# Values estimated by a neural network for real and hypothetical materials (not first-principles results)

With ML-r2SCAN+U, we obtain for tetragonal Na2GeTiF8 [I-4, No. 82] a hole DOS effective mass of 9.4 m0.
Calculations on monoclinic Au2Pd3S4 [C2/m, No. 12] with ML-r2SCAN yield a predicted electronic band gap E_g with SOC included of 0.00 eV.
Calculations on tetragonal Al2CdSiP4 [P-42m, No. 111] with ML-r2SCAN+rVV10 yield a cohesive energy (E_coh) of 3.93 eV atom⁻¹.
With ML-r2SCAN, we obtain for hexagonal Ga6La4Ca [P-6m2, No. 187] an unscreened Drude ħω_p of 2.12 eV.